monolayer ZrSe2 on Cu(110)
functional: ML-r2SCAN+rVV10 with HSE06 band edges
remark: this method failed a lab check
electron barrier: 0.24 eV

ML WSSe (S side down) supported on Ca2N
functional: ML-r2SCAN+rVV10 with HSE06 band edges
remark: this method failed a lab check
electron barrier: 0.49 eV

ML ZrS2 supported on WSi2(110)
functional: ML-r2SCAN+rVV10 with HSE06 band edges
remark: this method failed a lab check
electron barrier: 0.38 eV

monolayer arsenene on Sn(100)
functional: ML-r2SCAN+rVV10 with HSE06 band edges
remark: this method failed a lab check
electron barrier: 0.70 eV

ML arsenene supported on Mg(0001)
functional: ML-r2SCAN+rVV10 with HSE06 band edges
remark: this method failed a lab check
electron barrier: 0.56 eV

ML SnS supported on TiS2
functional: ML-r2SCAN+rVV10 with HSE06 band edges
remark: this method failed a lab check
electron barrier: 1.89 eV

monolayer PtS2 on HfSiS
functional: ML-r2SCAN+rVV10 with HSE06 band edges
remark: this method failed a lab check
electron barrier: 0.66 eV

ML PdSe2 supported on TiTe2
functional: ML-r2SCAN+rVV10 with HSE06 band edges
remark: this method failed a lab check
electron barrier: 1.28 eV